Estimated by a model fitted to DFT

{"formula": "Ag(100) (Fm-3m) grown on RbHoS₂(10-14) (R-3m)", "xc": "ML-r2SCAN+rVV10", "remark": "this method failed a lab check: work of separation", "work of separation [J/m²]": 0.83}